Q: What does ML-HSE06, on the structure from r2SCAN+U, of the electrons alone, at long wavelengths give for Mg₂MnNb₂O₈ (C2/c)?
A: The birefringence is 0.069.

Q: What does ML-DFT (r2SCAN) give for lanthanum borogermanate (P2₁/c)?
A: The electron Frohlich coupling is 2.39.

Task: estimate the ML-DFT (r2SCAN) result for MgAu₂Cl₈ (R3) (at 300 K).
Answer: median free path (heat carriers) 21.7 nm

Task: estimate the ML-r2SCAN+rVV10 result for ScZn₉Cu₆Si (P2₁).
Answer: interband ε2 (1.25 eV) 44.8

Task: estimate the ML-DFT (r2SCAN) result for Dy₃Al₂Ge₂ (Immm).
Answer: Poisson ratio 0.211

Task: estimate the ML-r2SCAN+U result for magnesium dititanate (C2/m) (at 300 K).
Answer: lattice thermal diffusivity 2.36 mm²/s

Q: What does ML-hybrid DFT (HSE06) give for Ba2SiTe2S2 (P21/m)?
A: The reflectance below the gap is 0.158.

Q: What does ML-DFT (r2SCAN) give for Rb2Ba6LiGe3 (Cm)?
A: The sunlight absorbed by an opaque piece is 61.4 %.